Machine-learning estimates, not calculations

At the ML-HSE06 level, Ca on Si's site next to P on Si's site in α-quartz SiO2 shows a binding energy (positive if they attract) (between neutral defects) of 5.99 eV.

At the ML-predicted HSE06 level, Be on Hf's site next to Y on Hf's site in polar orthorhombic HfO2 (remark: shallow levels aren't counted) shows a +1/0 thermodynamic level (from VBM) of 0.77 eV.

According to ML-predicted r2SCAN, interstitial Pt, q = +1 in CdTe (F-43m) (zinc-blende) has an activation energy for migration of 0.47 eV.

At the estimated r2SCAN level, Ca_Ru with a neighbouring V_Ru in Ru (P63/mmc) (hcp) shows a migration barrier of 2.53 eV.

According to ML-estimated HSE06, Te in place of one O atom paired with a vacancy on the O site in zincite (ZnO) has a binding energy (Fermi level at the conduction band's bottom) of 0.57 eV.

According to surrogate HSE06, one Ge atom in place of a host B atom paired with an extra C atom between lattice sites at nearest-neighbour distance in hexagonal BN (remark: shallow levels aren't counted) has a transition level below conduction band (0/-1) of 2.63 eV.

According to surrogate HSE06, a complex of a beryllium atom occupying a zirconium site and interstitial zirconium in HfZrO4 (Pc) (an ordered alloy) has a binding energy associated with Be_Zr(-2) + Zr_i(-1) → Be_Zr–Zr_i(-3) of 0.98 eV.

At the surrogate HSE06 level, one Zn atom in place of a host Al atom directly beside substitutional N on the Al site in wurtzite AlN (P63mc) shows a binding energy for N_Al(-2) + Zn_Al(-1) → N_Al–Zn_Al(-3) of -0.56 eV.

At the ML-predicted HSE06 level, Be at a site normally held by In immediately neighbouring a single Cl atom replacing O in bixbyite In2O3 (remark: shallow levels aren't counted) shows a CBM-referenced depth of ε(+2/+1) of 2.09 eV.

According to ML-predicted HSE06, the +3 state of Cr_i in Si (Fd-3m) (diamond-cubic) has a long-range migration barrier of 1.35 eV.

According to estimated HSE06, the C_Si-N_i complex in zinc-blende SiGe (an ordered alloy) has a complex binding energy, C_Si(0) + N_i(0) → C_Si–N_i(0) of 0.83 eV.

According to surrogate HSE06, the nearest-neighbour pair of the Ga-on-As substitution and Nb on the Ga sublattice in zinc-blende GaAs has a binding energy evaluated at the valence band's top of 0.61 eV.

At the ML-estimated HSE06 level, Ga hopping via vacancies in C (Fd-3m) (diamond-cubic, on C's site, paired with a vacancy of C, charge +1) shows a migration enthalpy of 9.46 eV.

According to surrogate HSE06, a nearest-neighbor pair of a Mo_Sc substitution and Hf on the Sc site in bixbyite Sc2O3 has an energy lowering upon pairing, Hf_Sc(+1) + Mo_Sc(+1) → Hf_Sc–Mo_Sc(+2) of -0.13 eV.

At the surrogate r2SCAN level, Nb_B bound to a nearest-neighbour B vacancy in the -1 charge state in BAs (zinc-blende) shows a migration energy of 3.84 eV.

According to estimated HSE06, a nearest-neighbor pair of Cl substituting for O and C on the Zr site in monoclinic ZrO2 has a binding energy (attraction positive) for C_Zr(-4) + Cl_O(0) → C_Zr–Cl_O(-4) of 2.6 eV.